Within ML-r2SCAN, FeRu2Bi(331) surface (space group No. 225) is found to have a workfunction of 4.3 eV.

orthorhombic WTe2(001)/tetragonal GeO2(100) was studied in ML-r2SCAN+rVV10 with HSE06 band edges (remark: this method failed a lab check), where its n-type barrier height equals -0.1 eV.

the interface of ZnTe0.875S0.125 with GaSb0.5As0.5 (substrate: GaAs(001)) was studied in ML-HSE06 + SOC (remark: this method failed a lab check), where its conduction band discontinuity ΔE_c (positive if higher in the second layer) equals -0.4 eV.

amorphous Al0.59Si0.24B0.17O1.62 was studied in ML-r2SCAN+rVV10 (remark: a learned potential made the glass), where its gravimetric density equals 2.7 g cm⁻³.

Within an ML model of the study of a defect (r2SCAN+rVV10, against HSE06's band edges), N(O) in ZrSnO3 (space group No. 14) (remark: further charges may be stable) is found to have an E_f(defect) at E_F = (E_V + E_C)/2 for the most favorable chemical potentials of 1.6 eV.

Within an ML model of a dielectric-dependent hybrid + SOC, AgNbO3/Ba0.5Sr0.5TiO3 on PrScO3(001) (remark: this method failed a lab check) is found to have a valence band discontinuity ΔE_v (positive if higher in the first layer) of 0.5 eV.

Sc2Si4O11 (space group Cmc21) was studied in ML-r2SCAN, where its estimated band gap equals 5.1 eV.

Within ML-r2SCAN, CaSiAs2S6 (space group P1) is found to have a bulk modulus K of 19 GPa.